formula, space group, system, theory, remark, result
amorphous As16Se70Ti14, -, -, ML-r2SCAN with HSE06's shift, a learned potential made the glass; this method failed a lab check, estimated Tauc gap 1.44 eV
HfMg4Co8Sn2Pt, "P3m1, No. 156", -, ML-DFT (r2SCAN), -, bulk modulus 121 GPa
VTe2 contact to ML GaSe, -, -, ML-r2SCAN+rVV10 with HSE06 band edges, this method failed a lab check, electron barrier 1.42 eV
Ta2In2C, "P6_3/mmc, No. 194", (0001) surface plane, ML-RPBE, -, adsorption energy of OH by RPBE -0.23 eV
a-Al2O3 with a crystalline BeTaC2 metal gate, -, -, ML-DFT (r2SCAN), a learned potential made the glass; this method failed a lab check, effective work function 4.11 eV
Ba2HfS4, "I4/mmm, No. 139", -, ML-DFT (r2SCAN), without LO-TO splitting, highest zone-center phonon 351 cm⁻¹
NbAs, P4/nmm, (001) surface, ML-DFT (LDA), -, surface energy 0.77 J/m²
NiAl(110)–OsO2(110) (rutile structure) interface, -, -, ML-r2SCAN+rVV10, this method failed a lab check, work of separation 2.54 J/m²
Rh, Fm-3m, dilute Sn solute, ML-DFT (r2SCAN), -, heat of solution from its element -0.70 eV
amorphous As26Ga17Se27Te30, -, -, ML-r2SCAN+D3, a learned potential made the glass, formation energy -0.15 eV/atom
Cs3SrCl5, "Pm-3m, No. 221", -, ML-r2SCAN+rVV10, -, electron effective mass 0.43 electron masses
"LaScO3/KxAg1−xNbO3 (x = 0.5) heterojunction, (001) orientation, at the in-plane lattice constant of SrHfO3", -, -, an ML model of a dielectric-dependent hybrid with spin–orbit coupling, this method failed a lab check, electron barrier from the first layer into the second -3.06 eV
SrCdTi2O6, "Amm2, No. 38", (100) surface plane, ML-r2SCAN+rVV10, -, ionization energy 5.64 eV
BaNi2P2, "I4/mmm, No. 139", "neutral V_{Ni} defect, Ni-rich growth conditions", ML-DFT (r2SCAN), -, formation energy 1.18 eV
gallium(III) arsenate, "P3_121, No. 152", H_{i} defect, ML-DD-RSH-CAM, further charges may be stable, transition level above valence band (0/-1) 6.76 eV
Tb8MoSe3O24, P42/mmc, "Mo on Tb's site, in the growth that favours it most", ML-r2SCAN with HSE06 band edges, further charges may be stable, formation energy with Fermi level in mid gap 1.69 eV